Estimates, from a fitted model

Columns: ML-estimated band gap [eV]; ML-estimated static relative permittivity; ML-estimated formation enthalpy [eV/atom]; ML-estimated thermal conductivity λ [W/(m K)]; ML-estimated highest optical phonon frequency [cm^-1]
orthorhombic LiMgAsO4 (Cmcm, No. 63), 5.7 7.9 -2.30 4.26 915
CrBr2O4, 1.5 6.4 -0.95 1.95 963
Ca2H8N2O12S3, 7.0 7.0 -1.52 1.02 2826
La1.2Nd0.8Ga0.33SbS5, 1.8 26.1 -1.63 0.71 363
K0.97Cs0.03SbS2, 1.9 17.3 -0.80 1.38 332
AgSn0.37Sb0.63Se2, 0.8 51 -0.26 0.354 197
Cs2Sn0.91In0.1I5.9, 1.2 8.3 -1.07 0.391 173
NaCr2AgO7, 1.8 8.8 -1.56 1.40 933
Pb2.97V0.03O4, 2.2 20.8 -1.10 1.36 575
Zn3Er2(AsO4)4, 4.4 9.5 -2.15 2.80 945
BaCuSe0.1S0.9F, 3.1 11.9 -2.29 1.32 311
Ge0.52Sn0.48S, 1.4 25.0 -0.46 1.07 315
Ag2WSe4, 1.6 7.8 -0.25 1.15 301
Rb3Bi2I6Cl3, 2.0 13.3 -1.15 0.236 216
Al0.9Ag0.1B3, 1.6 17.0 -0.09 53 1044
YAg3Se3, 1.1 15.5 -0.84 0.486 202
MnIn2SrS5, 1.8 17.9 -1.18 1.06 358
PdNb2O6 (Pbcn), 1.8 23.6 -2.36 4.14 860
Sr2CuY2O6, 2.4 15.2 -3.08 2.13 661
Cs4Ge3B6O17, 5.5 6.4 -2.42 2.61 1306
Rb2Zn3Te4, 2.6 10.2 -0.83 0.87 200
Cs0.99K0.01Br3, 2.5 5.9 -1.11 0.365 236
Ga1.68Sb0.32Se0.015, 0.67 27.8 -0.07 10.8 228
BaP2SeO8, 5.2 8.8 -2.36 1.99 1162
Gd3MoO6Br3, 2.8 15.6 -2.87 1.40 793
Cu1.9Ni0.1O, 2.4 7.6 -0.62 3.93 624
CsTlPtS4, 1.6 11.6 -0.61 1.02 406
SrMgGeS4, 3.3 9.5 -1.41 1.43 443
KNb3(BiO3)4, 3.0 85 -2.09 1.21 827
Ba0.15Sr0.85Nb2V2O11, 2.1 26.6 -2.78 1.95 983
Ge0.08Te0.4Pb0.6Se0.92, 0.58 56 -0.32 0.459 229
VNd4GaS9, 1.5 16.8 -1.92 0.96 398